Crystal  Space group  Theory  m*_DOS,h [m0]
Mn2ScY3Cs6Fr2Br24  R-3m  ML-r²SCAN+U+rVV10  4.9
YbYSe3  P-1  ML-r2SCAN  1.64
KCaCO3F  P-62m  ML-r2SCAN  4.1
BaSi7As10  P1  ML-r2SCAN  1.35
C20H22F4O6S2  C2  ML-r²SCAN+rVV10  10.6
Y2AsUS6  Fdd2  ML-r²SCAN+rVV10  7.4
PdP2O6  P-31m  ML-r2SCAN  16.5
Sn2Zr2Pu3Sr3O15  R3  ML-r2SCAN  4.1